Machine-learning estimates, not calculations

Q: What does ML-HSE give for Cd on In's site next to Si on Zn's site in InGaZnO4 (P2/m) (an ordered alloy)?
A: The pairing energy (positive = bound) for Fermi energy at the valence band edge is 0.11 eV.

Task: estimate the ML-HSE result for the (P_In + Mg_In) complex in cubic In2O3.
Answer: pairing energy (positive = bound) for neutral pair from neutral constituents 2.73 eV